| formula | space group | theory | C_abs/V of a small sphere in water (700–1350 nm) [μm²/μm³] |
|---|---|---|---|
| Ge23SbO48 | C2 | ML-r2SCAN meta-GGA | 1.96 |
| Ca2Pt9In | P4/mmm | ML-r2SCAN meta-GGA | 4.53 |